Estimates for ideal, clean interfaces

corundum-type Al2O3(01−12)/K(110) interface
functional: surrogate r2SCAN+rVV10
remark: this method failed a lab check: a work of adhesion's change between two substrates
interfacial work of separation: 0.46 J m-2

film of tetragonal WSi2(101) on TiSi2-type RuAl2(001)
functional: surrogate r2SCAN+rVV10
remark: this method failed a lab check: work of separation
interfacial work of separation: 3.23 J m-2

film of hexagonal CdS(10-10) on hexagonal AlN(10-10)
functional: surrogate r2SCAN+rVV10
interfacial work of separation: 1.01 J m-2

Pnma GdScO3(001) on Pnma YFeO3(001)
functional: surrogate r2SCAN+rVV10
interfacial work of separation: 3.51 J m-2